Estimates for ideal, clean interfaces

Q: What does ML-estimated r²SCAN+rVV10 give for the Co2MnSn(111) [Fm-3m]/W(110) [Im-3m] interface?
A: The work of separation is 5.16 J/m².

Q: What does ML-estimated r²SCAN+rVV10 give for the LaMg(111) [Pm-3m]/MgPSe3(0001) [R-3] interface (remark: this method failed a lab check: work of separation)?
A: The work of separation is 2.26 J/m².